Within ML-DFT (r2SCAN), trigonal Y-Rh-Al-Sn compound Y$_2$Rh$_3$AlSn$_2$ (P3m1) is found to have an interband ε$_2$ at 1.5 eV of 15.7.
monoclinic titanium ruthenium aluminum silicide (TiRu$_2$Al$_5$Si) (C2) was studied in ML-DFT (r2SCAN), where its L* equals 75.4.